A fitted model's guesses for real and hypothetical materials (not simulated directly):

| Crystal | Space group | Functional | Interband ε2 (3 eV) |
|---|---|---|---|
| Ba2Ca2In2Sb3As | P-3m1 | ML-r2SCAN meta-GGA | 14.8 |
| MnNbRh4 | #175 | ML-r2SCAN meta-GGA | 26.0 |
| AgZrPd | P4/nmm | ML-r2SCAN meta-GGA | 14.9 |
| CGa$_2$Ge$_2$Sc$_2$ | I4/mmm, No. 139 | ML-r2SCAN meta-GGA | 16.9 |
| Ag$_4$Ge$_2$Zn | R$\bar{3}$m, No. 166 | ML-r2SCAN meta-GGA | 10.1 |
| RuZnGa5 | C2/c | ML-r2SCAN meta-GGA | 26.0 |
| Au$_2$Mn$_6$Pt | P$\bar{3}$m1, No. 164 | ML-r2SCAN meta-GGA | 14.3 |
| Fe$_3$Ge$_4$IrSr$_2$ | P$\bar{4}$m2, No. 115 | ML-r2SCAN meta-GGA | 10.8 |
| Ag$_3$Se$_2$ | P$\bar{4}$2$_1$m, No. 113 | ML-r²SCAN+rVV10 | 4.75 |
| Al$_7$GeSr$_2$ | P$\bar{4}$m2, No. 115 | ML-r2SCAN meta-GGA | 20.1 |
| Co$_3$GeIn$_3$Ru$_2$Sm | P3m1, No. 156 | ML-r2SCAN meta-GGA | 12.5 |
| La$_2$RuSr | P$\bar{3}$m1, No. 164 | ML-r2SCAN meta-GGA | 11.0 |
| Co$_2$MgNb | Fm$\bar{3}$m, No. 225 | ML-r2SCAN meta-GGA | 23.3 |
| Zn5F | Cmmm | ML-r2SCAN meta-GGA | 11.1 |
| Cr$_{11}$Cu$_3$S$_{24}$SrV | R3, No. 146 | ML-r2SCAN meta-GGA | 8.4 |
| Sc2PdBi8 | P4/mmm | ML-r2SCAN meta-GGA | 15.2 |
| IrMg$_2$Ru$_4$Sc$_3$Sn$_5$ | P$\bar{3}$m1, No. 164 | ML-r2SCAN meta-GGA | 14.0 |
| PdPt$_2$Sr$_3$Zr$_3$ | P$\bar{6}$2m, No. 189 | ML-r2SCAN meta-GGA | 8.4 |
| InLa$_2$Rh$_2$ | Immm, No. 71 | ML-r2SCAN meta-GGA | 15.9 |
| Al$_6$CaSc | P4/mmm, No. 123 | ML-r2SCAN meta-GGA | 17.7 |
| Cs$_{24}$MoPt$_3$V$_8$ | I4/mmm, No. 139 | ML-r2SCAN meta-GGA | 3.89 |
| IrRuNiPt | Pmmm | ML-r2SCAN meta-GGA | 16.6 |
| Ga$_4$PdPtV$_2$ | P4/m, No. 83 | ML-r2SCAN meta-GGA | 15.7 |
| Ca2PdGa3 | P63/mmc | ML-r2SCAN meta-GGA | 10.7 |